Surrogate-model predictions

crystal  system  theory  result
silicon  Pt on Si's site next to interstitial Co  ML-HSE06  reaction energy gain for Pt_Si(-1) + Co_i(0) → Pt_Si–Co_i(-1) 1.22 eV
α-Al2O3  Fe on Al's site next to Mg on Al's site  surrogate HSE06  energy lowering upon pairing, Fe_Al(+1) + Mg_Al(-1) → Fe_Al–Mg_Al(0) 0.68 eV
B1 MgO  K substituting for Mg next to the P_Mg substitutional defect  surrogate HSE06  pair binding energy (K_Mg(-1) + P_Mg(+1) → K_Mg–P_Mg(0)) 0.91 eV
zircon, ZrSiO4  nearest-neighbour pair of one Fe atom in place of a host Si atom and one Sn atom in place of a host Zr atom  estimated HSE06  binding energy (positive if they attract) (Fe_Si(+1) + Sn_Zr(0) → Fe_Si–Sn_Zr(+1)) 0.18 eV